Crystal, Space group, Functional, Estimated bandgap [eV]
RbV2AsO8, P-3, ML-HSE06, 4.3
K3AmTaIF6, P-1, ML-HSE06, 1.8
La₂CeTh₄O₁₃, #1, ML-HSE06, 3.6
Bi₂CdTe₄, #166, ML-GW (G0W0@r2SCAN), 0.8
Ag₂SiTe₄, #121, ML-HSE06, 0.0
Ca₇SnN₆, #72, ML-HSE06, 2.2
Ta₂SbSe₃, #160, ML-HSE06, 0.0
Li₇Y₂₉Sb₃Te₃₂, #200, ML-HSE06, 0.0